Machine-learning estimates for real and hypothetical materials (not calculations).

ML-HSE06 + spin-orbit coupling run on ZnSe0.625S0.375/In0.3125Al0.0625Ga0.625P heterojunction, coherently strained to (110)-oriented GaAs (remark: this method failed a lab check) finished: hole barrier from the first layer into the second = -0.63 eV
ML-HSE06 + spin-orbit coupling run on AlSb/Al0.9375In0.0625As heterojunction, coherently strained to (001)-oriented In0.09Ga0.91As (remark: this method failed a lab check) finished: hole barrier from the first layer into the second = 1.22 eV
ML-HSE06 + spin-orbit coupling run on Ga0.0625Al0.9375P/CdS heterojunction, coherently strained to (001)-oriented GaP0.9375Sb0.0625 (remark: this method failed a lab check) finished: hole barrier from the first layer into the second = 0.38 eV
ML-HSE06 + spin-orbit coupling run on Al0.375Ga0.625P0.4375Sb0.5625/Cd0.3125Zn0.6875Se heterojunction, coherently strained to (001)-oriented InP (remark: this method failed a lab check) finished: hole barrier from the first layer into the second = 1.04 eV
ML-HSE06 + spin-orbit coupling run on Al0.125Ga0.875As0.5Sb0.5/Mg0.6875Cd0.3125S heterojunction, coherently strained to (001)-oriented Cd0.3125Mg0.6875S (remark: this method failed a lab check) finished: hole barrier from the first layer into the second = 2.51 eV
ML-HSE06 + spin-orbit coupling run on Cd0.9375Zn0.0625Se/Mg0.6875Cd0.3125S heterojunction, coherently strained to (001)-oriented Zn0.375Cd0.625Se (remark: this method failed a lab check) finished: hole barrier from the first layer into the second = 1.01 eV
ML-HSE06 + spin-orbit coupling run on In0.5Al0.4375Ga0.0625As/MgS0.625Se0.1875Te0.1875 heterojunction, coherently strained to (001)-oriented GaAs (remark: this method failed a lab check) finished: hole barrier from the first layer into the second = 1.24 eV
ML-HSE06 + spin-orbit coupling run on Ga0.625Al0.375P/Al0.625Ga0.375As0.5Sb0.5 heterojunction, coherently strained to (001)-oriented InP (remark: this method failed a lab check) finished: hole barrier from the first layer into the second = -0.37 eV